# Values estimated by a neural network for materials that may not exist

[ML-HSE06] FeNb₃O₁₂ZnZr in R3c, no. 161: below-gap reflectance = 0.144